Crystal, Symmetry, Case, Method, Remark, Result
"melt-quenched amorphous ScN (atomic ratio Sc:N = 92:8, ρ = 2.283 g/cm³)", -, -, ML-r2SCAN+rVV10, a learned potential made the glass, E-modulus 65 GPa
Cs6Lu2Cd2SnO12, P-1, -, ML-r2SCAN meta-GGA, -, estimated band gap Eg 1.65 eV
Ag2F3, "C2/c, no. 15", evaluated at temperature T = 300 K, ML-r2SCAN meta-GGA, -, kL (no isotope scattering) 1.20 W m⁻¹ K⁻¹
Pt2CBr2(01-15) surface, "R-3m, no. 166", -, ML-r2SCAN+rVV10, -, work function 5.42 eV
La6As3OS2, "C2/m, no. 12", -, ML-r2SCAN+rVV10, -, estimated band gap Eg 0.00 eV
CaCd2As2(0001)/SiO2(101) (P4_12_12) stack, -, -, ML-r2SCAN+rVV10 with HSE06 band edges, -, valence band offset ΔEv (positive if lower in SiO2) 4.10 eV
melt-quenched amorphous BiGeTeSe (atomic ratio Bi:Ge:Te:Se = 31:6:16:47), -, -, ML-r2SCAN+D3, a learned potential made the glass, estimated bandgap energy with band tails omitted 1.43 eV
RbCeBrCl4, "C2/m, no. 12", -, ML-r2SCAN+rVV10, -, hole effective mass 3.7 m₀